Machine-learning estimates, not calculations

crystal & method & remark & work of separation [J/m²] \\
\hline
Fm-3m Fe3Al(100) on Pm-3m TbMg(100) & surrogate r²SCAN+rVV10 & - & 3.1 \\
Nb$_3$Ge(100) on HgIn(01$\bar{1}$2) & surrogate r²SCAN+rVV10 & - & 2.5 \\
SrCN$_2$(01$\bar{1}$2) on Sb$_2$Se$_3$(101) & surrogate r²SCAN+rVV10 & - & 0.3 \\
Tc(0001) on CaMoO$_4$(101) & surrogate r²SCAN+rVV10 & this method failed a lab check: work of separation & 1 \\
AlF$_3$(01$\bar{1}$2) on MgTa$_2$O$_6$(101) & surrogate r²SCAN+rVV10 & - & 1.7 \\
NdGa$_2$(0001) on VIr$_3$(100) & surrogate r²SCAN+rVV10 & - & 4.2 \\
BAs(110) on SnSe(100) [Pnma] & surrogate r²SCAN+rVV10 & - & 0.4 \\
Hf$_5$Si$_3$(10$\bar{1}$1) on SrTl(110) & surrogate r²SCAN+rVV10 & - & 1.8 \\